Machine-learning estimates, not calculations

## rutile GeO2, Mn(i) in charge state +4
surrogate r2SCAN results
hopping barrier for long-range diffusion: 1.52 eV

## SiC (P63mc), Cr migration by the interstitial mechanism, 4H, charge +2
estimated HSE06 results
migration enthalpy: 3.17 eV

## α-Al2O3, Hf in interstitial configuration in the 0 charge state
ML-estimated r2SCAN results
diffusion barrier: 2.11 eV

## germanium, Mg interstitial with charge 0
estimated r2SCAN results
rate-limiting migration barrier: 1.09 eV

## rutile SnO2, diffusing Pt interstitials [0]
ML-HSE06 results
activation energy for migration: 0.84 eV

## NiSi (Pnma), I_Ni bound to a nearest-neighbour Ni vacancy, orthorhombic
ML-estimated r2SCAN results
migration barrier: 2.52 eV

## WS2, interstitial As, q = -1, bulk 2H
ML-r2SCAN results
migration barrier: 0.9 eV

## BeO, Ga_i carrying total charge +3, wurtzite
ML-r2SCAN results
migration barrier: 1.59 eV

## GaN (P63mc), Ti migration by the interstitial mechanism, wurtzite, charge 0
ML-predicted r2SCAN results
migration barrier: 1.79 eV

## LiTaO3 (R3c), -1 state of the N_O-V_O pair, rhombohedral
ML-estimated r2SCAN results
migration barrier: 3.28 eV

## ZnS, substitutional Si on the Zn sublattice diffusing with a Zn vacancy carrying total charge -2, zinc-blende
estimated r2SCAN results
long-range migration barrier: 1.76 eV

## HfO2 (P21/c), migration of interstitial Br, monoclinic, charge +3
surrogate r2SCAN results
hopping barrier for long-range diffusion: 2.4 eV

## HfSiO4, As_int with charge +5, zircon-type
estimated r2SCAN results
migration barrier: 1.52 eV

## MgO (Fm-3m), +1 state of Na in interstitial configuration, rock-salt
ML-predicted r2SCAN results
hopping barrier for long-range diffusion: 1.29 eV

## TiC (Fm-3m), vacancy-mediated Ga diffusion, rock-salt, on C's site, paired with a vacancy of C
ML-predicted r2SCAN results
migration enthalpy: 4.55 eV

## In2O3 (Ia-3), +1 state of the As interstitial, bixbyite
ML-HSE06 results
migration barrier: 1.25 eV